Note: every value here is a machine-learned estimate of the named method's result; none was calculated or measured. Some random noise has been added.

The surrogate r2SCAN meta-GGA bulk-to-interface transfer energy (dopant energy at the best interface site minus that in the semiconductor) for the Se_Si substitutional defect at the interface of Pb (fcc) on Si(100) (remark: an idealized interface) is about -2.1 eV.
For a substitutional tin atom where TiB meets Si(100) (remark: an idealized interface), the surrogate r2SCAN meta-GGA segregation energy (negative when the best interface site is more stable than a site inside the semiconductor) is -0.30 eV.
As for an extra nitrogen atom between lattice sites at the Na/SiGe(100) interface (remark: an idealized interface), the dopant segregation energy with surrogate r2SCAN meta-GGA comes out at -1.80 eV.
If surrogate r2SCAN meta-GGA is used for HfGa3 on Si(110) with a substitutional antimony atom at the interface (remark: an idealized interface), the resulting bulk-to-interface transfer energy (dopant energy at the best interface site minus that in the semiconductor) is about -1.35 eV.
The dopant segregation energy (positive if the dopant prefers the semiconductor interior to every interface site) obtained with surrogate r2SCAN meta-GGA for one tungsten atom in an interstitial position at an interface site in the LaIr5/Si(111) stack (remark: an idealized interface) is -1.53 eV.
The surrogate r2SCAN meta-GGA prediction for the solute segregation energy (energy with the dopant at its preferred interface site less that with it in the semiconductor) of one oxygen atom in an interstitial position at an interface site in the Ni2B/Ge(111) stack (remark: an idealized interface) is about 0.2 eV.
Surrogate r2SCAN meta-GGA energy of segregation (dopant at the optimal interface site minus dopant in the semiconductor) for the palladium interstitial at the a-Hf0.6Mg0.4O1.6/Si(100) interface (remark: an idealized interface; a learned potential made the glass): 0.0 eV.
The surrogate r2SCAN meta-GGA data give the segregation energy (best interface site versus semiconductor bulk, negative values favour pile-up) for silver at an interstitial site at the boundary between Si(100) and a film of Au (fcc) (remark: an idealized interface) as -2.42 eV.
For the zinc interstitial at the Si(111) face beneath a layer of VCoSi (relaxed from COD 8102916) (remark: an idealized interface), we find the surrogate r2SCAN meta-GGA segregation energy per dopant atom to be -1.5 eV.
